Formula, Symmetry, System, Functional, Ionization potential [eV]
Ga2CaSiP4, Pmn21, (1 1 0) surface, ML-r2SCAN meta-GGA, 4.75